Calculated results with some random noise added

When a S-for-C substitution next to a N interstitial in 4H-CSi (P63mc) is calculated with approximate HSE (remark: N_i can rearrange into a lower defect), the binding energy of the complex for (S(C)–N(i))• from S(C)•• + N(i)′ (positive = bound) is 1.18 eV. When an Al-for-Hf substitution next to a Si-for-Hf substitution in monoclinic HfO2 is calculated with approximate HSE (remark: the host may rearrange around Al_Hf–Si_Hf(+1)), the binding energy of the complex for (Al(Hf)–Si(Hf))• from Al(Hf)× + Si(Hf)• (positive = bound) is 0.72 eV. When a C-for-Ga substitution next to a Ga vacancy defect in hexagonal GaN is calculated with approximate HSE, the binding energy of the complex for (C(Ga)–Vac(Ga))•• from C(Ga)• + Vac(Ga)• (positive = bound) is 1.25 eV. When a La-for-Zr substitution next to a N-for-O substitution in monoclinic ordered Hf0.5Zr0.5O2 (Pc) (an ordered alloy) is calculated with approximate HSE, the (2+/+) CTL above the VBM is 1.68 eV. We ran approximate HSE on F on O's site next to F on O's site in alpha-Al2O3 (R-3c) and found that its binding energy of the complex for neutral defects (positive = bound) is 2.32 eV.